Task: estimate the ML-r2SCAN result for tetragonal Sc2Pt4Si3 (space group I-4m2, No. 119).
Answer: imaginary part of the interband dielectric function at 1.25 eV 24.5

Q: What does ML-r2SCAN give for monoclinic Zn8AgIr2Ru (space group C2, No. 5)?
A: The imaginary part of the interband dielectric function at 1.25 eV is 31.0.

Q: What does ML-r2SCAN give for tetragonal MgIrGa5 (space group P4/mmm, No. 123)?
A: The imaginary part of the interband dielectric function at 1.25 eV is 41.6.

Q: What does ML-r2SCAN give for tetragonal Ba6TaAs8NO13 (space group P4/mmm, No. 123)?
A: The imaginary part of the interband dielectric function at 1.25 eV is 1.65.

Q: What does ML-r2SCAN give for Pt5CrZn (space group Fdd2)?
A: The imaginary part of the interband dielectric function at 1.25 eV is 47.7.

Q: What does ML-r2SCAN give for tetragonal RhCuSn2 (space group P4/nmm, No. 129)?
A: The imaginary part of the interband dielectric function at 1.25 eV is 32.4.

Q: What does ML-r2SCAN give for orthorhombic Cu2TiSi (space group Cmcm, No. 63)?
A: The imaginary part of the interband dielectric function at 1.25 eV is 30.0.

Task: estimate the ML-r2SCAN result for monoclinic CaPr12Zn7Ni12 (space group C2/m, No. 12).
Answer: imaginary part of the interband dielectric function at 1.25 eV 30.5

Task: estimate the ML-r2SCAN result for orthorhombic Sr2Fe7GeN3 (space group Imm2, No. 44).
Answer: imaginary part of the interband dielectric function at 1.25 eV 19.3

Q: What does ML-r2SCAN give for orthorhombic ordered SrSn0.5Ge0.5 (space group Amm2, No. 38)?
A: The imaginary part of the interband dielectric function at 1.25 eV is 5.29.

Q: What does ML-r2SCAN+rVV10 give for monoclinic Ba8Cu2Bi7Ir7 (space group Pm, No. 6)?
A: The imaginary part of the interband dielectric function at 1.25 eV is 16.6.

Task: estimate the ML-r2SCAN result for HoW2Si2 (space group I4/mmm).
Answer: imaginary part of the interband dielectric function at 1.25 eV 20.9

Q: What does ML-r2SCAN give for tetragonal Ta3Ru8Al5 (space group I4/mmm, No. 139)?
A: The imaginary part of the interband dielectric function at 1.25 eV is 10.2.

Q: What does ML-r2SCAN give for tetragonal ZrSc2GeC (space group P4/mmm, No. 123)?
A: The imaginary part of the interband dielectric function at 1.25 eV is 16.5.

Task: estimate the ML-r2SCAN result for tetragonal Ni4PdAg (space group P4/mmm, No. 123).
Answer: imaginary part of the interband dielectric function at 1.25 eV 30.6

Q: What does ML-r2SCAN give for cubic KHg (space group Pm-3m, No. 221)?
A: The imaginary part of the interband dielectric function at 1.25 eV is 3.26.

Task: estimate the ML-r2SCAN result for tetragonal Ca2SiGa10 (space group I4/mmm, No. 139).
Answer: imaginary part of the interband dielectric function at 1.25 eV 26.4

Q: What does ML-r2SCAN give for Y2CoRhC (space group P4/mmm)?
A: The imaginary part of the interband dielectric function at 1.25 eV is 24.0.

Task: estimate the ML-r2SCAN result for SrNi4Te4 (space group P42/n).
Answer: imaginary part of the interband dielectric function at 1.25 eV 17.8

Q: What does ML-r2SCAN give for tetragonal ordered CaZn1.5Hg0.5Ga2 (space group P-4m2, No. 115)?
A: The imaginary part of the interband dielectric function at 1.25 eV is 15.4.

Task: estimate the ML-r2SCAN result for MgScTi2InGe (space group P4/mmm).
Answer: imaginary part of the interband dielectric function at 1.25 eV 27.9

Task: estimate the ML-r2SCAN result for hexagonal Pt2Si (space group P6_3/mmc, No. 194).
Answer: imaginary part of the interband dielectric function at 1.25 eV 22.1

Q: What does ML-r2SCAN give for trigonal Ti6Al2N (space group P-3m1, No. 164)?
A: The imaginary part of the interband dielectric function at 1.25 eV is 30.0.

Task: estimate the ML-r2SCAN result for monoclinic Mg7Ir3Rh4 (space group C2/m, No. 12).
Answer: imaginary part of the interband dielectric function at 1.25 eV 22.2

Task: estimate the ML-r2SCAN result for Mn6RuPt (space group P4/mmm).
Answer: imaginary part of the interband dielectric function at 1.25 eV 30.3

Q: What does ML-r2SCAN give for ScPt2Ag2 (space group Pmmn)?
A: The imaginary part of the interband dielectric function at 1.25 eV is 23.2.

Task: estimate the ML-r2SCAN result for tetragonal Na3F4 (space group I4/mmm, No. 139).
Answer: imaginary part of the interband dielectric function at 1.25 eV 0.90

Q: What does ML-r2SCAN give for orthorhombic TiPd6Rh (space group Amm2, No. 38)?
A: The imaginary part of the interband dielectric function at 1.25 eV is 50.6.

Q: What does ML-r2SCAN give for orthorhombic Y5Cu4O (space group Immm, No. 71)?
A: The imaginary part of the interband dielectric function at 1.25 eV is 19.6.

Task: estimate the ML-r2SCAN result for trigonal Sr3Ti8Pd8Rh3 (space group P-3m1, No. 164).
Answer: imaginary part of the interband dielectric function at 1.25 eV 27.5

Task: estimate the ML-r2SCAN result for Ca5Cu3 (space group P63/mcm).
Answer: imaginary part of the interband dielectric function at 1.25 eV 22.4

Q: What does ML-r2SCAN give for Zr6Al3CoCu2Ni (space group R3)?
A: The imaginary part of the interband dielectric function at 1.25 eV is 35.0.